Q: What does ML-hybrid DFT (HSE06) give for monoclinic Mn3Ga2Ca6 in C2/c?
A: The estimated E_gap is 0.00 eV.

Q: What does ML-hybrid DFT (HSE06) give for monoclinic Na4Ca2SrSi2N6 in C2/m?
A: The estimated E_gap is 2.76 eV.

Task: estimate the ML-hybrid DFT (HSE06) result for Rb2BaPuS4 in R3m.
Answer: estimated E_gap 1.71 eV

Task: estimate the ML-hybrid DFT (HSE06) result for orthorhombic Zn3HgS4 in Pmn21.
Answer: estimated E_gap 2.44 eV

Q: What does ML-G0W0 with spin-orbit coupling give for monoclinic Ag2ZnSnSeS3 in Cm?
A: The estimated E_gap is 1.14 eV.

Task: estimate the ML-hybrid DFT (HSE06) result for monoclinic Ca2Si3P6 in P21.
Answer: estimated E_gap 1.41 eV

Q: What does ML-hybrid DFT (HSE06) give for tetragonal SrNb2Si4O14 in I-4c2?
A: The estimated E_gap is 5.06 eV.

Q: What does ML-GW (G₀W₀@HSE06) give for Cs2CdSnTe3S in Cm?
A: The estimated E_gap is 2.59 eV.

Task: estimate the ML-hybrid DFT (HSE06) result for Hf5N4H8 in P-1.
Answer: estimated E_gap 0.78 eV

Q: What does ML-hybrid DFT (HSE06) give for orthorhombic RaCa2Sn2O7 in Cmc21?
A: The estimated E_gap is 3.78 eV.

Q: What does ML-GW (G₀W₀@r2SCAN) give for rhombohedral Ba2V3(PF6)F18 in R32?
A: The estimated E_gap is 7.78 eV.

Task: estimate the ML-hybrid DFT (HSE06) result for orthorhombic Mg4Cd6Si7Mo3O33 in Pccn.
Answer: estimated E_gap 4.45 eV

Q: What does ML-hybrid DFT (HSE06) give for tetragonal CsPa6Te2 in I4/mmm?
A: The estimated E_gap is 0.00 eV.

Q: What does ML-hybrid DFT (HSE06) give for tetragonal Pd6SnS2 in I4mm?
A: The estimated E_gap is 0.00 eV.

Task: estimate the ML-hybrid DFT (HSE06) result for Ag2CdGeSeS3 in Cm.
Answer: estimated E_gap 1.40 eV

Q: What does ML-hybrid DFT (HSE06) give for monoclinic ZrTi7O16 in C2/m?
A: The estimated E_gap is 3.78 eV.